ML estimates for materials that may not exist (not calculations)

When ZnAlAsS (Pmn2_1) (300 K) is calculated with ML-r2SCAN+rVV10, the median heat-carrier lifetime is 77 ps.

When CrSnS3 (R3m) (at 300 K) is calculated with ML-r2SCAN+rVV10, the median heat-carrier lifetime is 14.6 ps.

We ran ML-r2SCAN on Sr2VO4F (Pbcm) (at 300 K) and found that its median heat-carrier lifetime is 5.6 ps.

When HFe(SeO4)2 (C2/m) (300 K) is calculated with ML-r2SCAN+U, the median heat-carrier lifetime is 3.60 ps.

When HgMnCl4 (R-3m) (300 K) is calculated with ML-r2SCAN+U, the median heat-carrier lifetime is 7.6 ps.

We ran ML-r2SCAN on AgCrZrSe4 (P2/m) (300 K) and found that its median heat-carrier lifetime is 1.96 ps.

When Ca12Ga14O33 (I-4) (300 K) is calculated with ML-r2SCAN, the median heat-carrier lifetime is 14.8 ps.

We ran ML-r2SCAN on MgGeF6 (R-3) (300 K) and found that its median heat-carrier lifetime is 7.1 ps.

We ran ML-r2SCAN on TiBi2S5 (R-3c) (at 300 K) and found that its median heat-carrier lifetime is 6.6 ps.

We ran ML-r2SCAN+U on Sr4NbCo2ClO9 (Cmmm) (300 K) and found that its median heat-carrier lifetime is 3.46 ps.

When CuBe2CsTe4 (I-42m) (at 300 K) is calculated with ML-r2SCAN+rVV10, the median heat-carrier lifetime is 12.4 ps.

When PtW2O8 (C2/m) (300 K) is calculated with ML-r2SCAN+rVV10, the median heat-carrier lifetime is 16.6 ps.

When Sc2AlCoO6 (R3) (at 300 K) is calculated with ML-r2SCAN+U, the median heat-carrier lifetime is 10.6 ps.

We ran ML-r2SCAN on MgCu3As8Pb4O32 (P1) (300 K) and found that its median heat-carrier lifetime is 7.0 ps.

When Cr4GeS8 (F-43m) (300 K) is calculated with ML-r2SCAN+rVV10, the median heat-carrier lifetime is 38.3 ps.

When MnW2O6 (Pbcn) (300 K) is calculated with ML-r2SCAN+U, the median heat-carrier lifetime is 12.8 ps.

When Sc4Hf3O12 (P-1) (300 K) is calculated with ML-r2SCAN, the median heat-carrier lifetime is 8.6 ps.

When KLiTiO3 (C2/c) (300 K) is calculated with ML-r2SCAN, the median heat-carrier lifetime is 2.73 ps.

We ran ML-r2SCAN+rVV10 on Li2PuScAsSe6 (Pmc2_1) (300 K) and found that its median heat-carrier lifetime is 7.4 ps.

When Cs2PdZnCl6 (P4/nmm) (at 300 K) is calculated with ML-r2SCAN+U+rVV10, the median heat-carrier lifetime is 4.9 ps.

We ran ML-r2SCAN+U on GaSnF7 (R-3) (300 K) and found that its median heat-carrier lifetime is 7.2 ps.

When Y2Sc4Al4Te15 (P1) (300 K) is calculated with ML-r2SCAN, the median heat-carrier lifetime is 26.4 ps.

We ran ML-r2SCAN on CdP2Se6 (C2/c) (at 300 K) and found that its median heat-carrier lifetime is 14.2 ps.

We ran ML-r2SCAN+rVV10 on Ni(IO4)2 (R-3) (at 300 K) and found that its median heat-carrier lifetime is 9.0 ps.

We ran ML-r2SCAN on Y2Th3N6 (C2/m) (at 300 K) and found that its median heat-carrier lifetime is 11.8 ps.

When Bi2Mg8O11 (P2) (300 K) is calculated with ML-r2SCAN+U, the median heat-carrier lifetime is 10.0 ps.

When TeS (P3m1) (at 300 K) is calculated with ML-r2SCAN+rVV10, the median heat-carrier lifetime is 5.4 ps.

We ran ML-r2SCAN on GdInO3 (P6_3cm) (300 K) and found that its median heat-carrier lifetime is 42 ps.

When Ca6Te3SeS2 (C2/m) (300 K) is calculated with ML-r2SCAN+rVV10, the median heat-carrier lifetime is 17.5 ps.

When Ta4Rh5In5 (I-4) (300 K) is calculated with ML-r2SCAN, the median heat-carrier lifetime is 31.7 ps.

We ran ML-r2SCAN on KYbS2 (R-3m) (300 K) and found that its median heat-carrier lifetime is 14.4 ps.

We ran ML-r2SCAN+U on Li3Ca4Ti2V3O17 (P-1) (300 K) and found that its median heat-carrier lifetime is 3.53 ps.